Estimated by a model fitted to DFT

{"compound": "trigonal Ta₂C(0001) on an AlB2-type ThNi₂(101̄0) substrate", "method": "ML-r2SCAN+rVV10", "work of separation per unit area [J/m^2]": 5.18}
{"compound": "tetragonal ZrO₂(100) on a cubic Tm₂O₃(110) substrate", "method": "ML-r2SCAN+rVV10", "work of separation per unit area [J/m^2]": 2.97}
{"compound": "cubic ScAl₃(110) on a rhombohedral NaYS₂(101̄4) substrate", "method": "ML-r2SCAN+rVV10", "remark": "this method failed a lab check: work of separation", "work of separation per unit area [J/m^2]": 0.99}
{"compound": "Pt(001) on NbN(110) (rock salt structure)", "method": "ML-r2SCAN+rVV10", "remark": "this method has passed no lab check, and failed one on pairs that react", "interface separation energy [J/m^2]": 4.03}
{"compound": "rhombohedral Y₂C(0001) on a cubic V₃Sb(111) substrate", "method": "ML-r2SCAN+rVV10", "work of separation per unit area [J/m^2]": 2.42}
{"compound": "cubic LuMg(111) on a hexagonal AlB₂(0001) substrate", "method": "ML-r2SCAN+rVV10", "work of separation per unit area [J/m^2]": 3.81}
{"compound": "orthorhombic ZrTe₅(021) on a fcc Au(111) substrate", "method": "ML-r2SCAN+rVV10", "work of separation per unit area [J/m^2]": 0.82}
{"compound": "CuZn(110)/corundum-structured Al₂O₃(0001) stack", "method": "ML-r2SCAN+rVV10", "remark": "this method failed a lab check: a work of adhesion's change between two substrates", "interface separation energy [J/m^2]": 1.16}
{"compound": "bcc V(100) on a tetragonal TlInSe₂(211) substrate", "method": "ML-r2SCAN+rVV10", "remark": "this method failed a lab check: work of separation", "work of separation per unit area [J/m^2]": 2.66}
{"compound": "Pm-3m TiRe(100) on Fd-3m SrPd2(100)", "method": "ML-r2SCAN+rVV10", "work of separation per unit area [J/m^2]": 3.21}
{"compound": "bcc K(100) on a bcc Cr(100) substrate", "method": "ML-r2SCAN+rVV10", "work of separation per unit area [J/m^2]": 0.62}
{"compound": "rhombohedral RbHoO₂(0001) on a rhombohedral CsICl₂(112̄0) substrate", "method": "ML-r2SCAN+rVV10", "work of separation per unit area [J/m^2]": 0.33}
{"compound": "β-Ta₂N(0001) on a tetragonal TiAl₃(001) substrate", "method": "ML-r2SCAN+rVV10", "work of separation per unit area [J/m^2]": 4.85}
{"compound": "C2/m NbTe2(20-1) on C2/c Cu6Sn5(100)", "method": "ML-r2SCAN+rVV10", "work of separation per unit area [J/m^2]": 0.71}
{"compound": "hexagonal Dy(101̄0) on a cubic SrTiO₃(100) substrate", "method": "ML-r2SCAN+rVV10", "remark": "this method failed a lab check: work of separation", "work of separation per unit area [J/m^2]": 2.81}
{"compound": "F-43m GaN(111)A on R-3m NaRhO2(0001)", "method": "ML-r2SCAN+rVV10", "work of separation per unit area [J/m^2]": 1.18}
{"compound": "fcc Ag(111) on a tetragonal Sr₂ZnN₂(001) substrate", "method": "ML-r2SCAN+rVV10", "remark": "this method failed a lab check: work of separation", "work of separation per unit area [J/m^2]": 0.83}
{"compound": "P4/nmm BiOBr(001) on Fm-3m SrO(100)", "method": "ML-r2SCAN+rVV10", "work of separation per unit area [J/m^2]": 0.35}
{"compound": "Pd(111)/WB(110) stack", "method": "ML-r2SCAN+rVV10", "remark": "this method has passed no lab check, and failed one on pairs that react", "interface separation energy [J/m^2]": 3.98}
{"compound": "P42/mnm TaO2(110) on Cmcm YGe3(010)", "method": "ML-r2SCAN+rVV10", "work of separation per unit area [J/m^2]": 2.34}
{"compound": "hexagonal Zn(101̄0) on a cubic Ge(111) substrate", "method": "ML-r2SCAN+rVV10", "remark": "this method failed a lab check: work of separation", "work of separation per unit area [J/m^2]": 1.48}
{"compound": "orthorhombic Ru₅Si₃(100) on a rhombohedral KBrO₃(112̄0) substrate", "method": "ML-r2SCAN+rVV10", "remark": "this method failed a lab check: work of separation", "work of separation per unit area [J/m^2]": 3.62}
{"compound": "tetragonal Mo₃B₂(100) on a trigonal MgCl₂(0001) substrate", "method": "ML-r2SCAN+rVV10", "remark": "this method failed a lab check: work of separation", "work of separation per unit area [J/m^2]": 0.51}
{"compound": "Rh(001)/RuSi(110) stack", "method": "ML-r2SCAN+rVV10", "remark": "this method has passed no lab check, and failed one on pairs that react", "interface separation energy [J/m^2]": 4.52}